Estimates, from a fitted model

compound | ML-estimated lattice thermal conductivity [W/(m K)]
SiSb₂Te₄ = 0.54
K₂TiBr₆ = 0.372
HfGeAu = 5.2
Ca₀.₉₄Fe₃.₉₉Mg₀.₀₁As₁₂.₀₇ = 3.66
FeNi₂As₂ = 4.10
Ti0.8Co0.3Ni0.7Sb = 3.61
ZrCo0.89Ir0.11Sb = 10.0
Ag₂CdSnTe₄ = 0.85
Li₂YSi₂ = 5.4
NiAs3 = 6.3
Ag3P = 0.88
BaNi₂Te₂ = 1.79
Nb₀.₇₈₂Pt₀.₀₆₈CoSb (F4̄3m, no. 216) = 3.35
Al₀.₄In₀.₆AgTe₂ = 0.99
Ti₂AlAgPt = 5.1
Cu2Ga0.13Ge0.87Se3 = 2.04
LuAsTe3 = 0.77
Yb₀.₉₄Fe₃.₈₄Ru₀.₁₆Sb₁₂.₀₇ = 1.20
Ag₃As₇S = 0.58
Nd₄Ti₇Te₃O₁₇ = 3.06
CdSe₀.₈₁S₀.₁₉ = 5.6
P-3m1 GeGa4Te7 = 1.39
Sr₅Ga₂Zn₆ (Pnma, no. 62) = 1.53
LaOs₂N₀.₀₁Al₉.₇₃ = 3.45